{"compound": "hexagonal Zr (zirconium)", "space_group": "P6₃/mmc, #194", "system": "dilute Ni impurity", "method": "ML-DFT-r2SCAN", "enthalpy of dissolution of the solute from its elemental form [eV]": 0.6}